Surrogate-model predictions

Compound, Method, Interface separation energy [J m-2]
cubic Mg2Ge (110) deposited on orthorhombic CaTiO3 (100), surrogate r2SCAN+rVV10, 1.24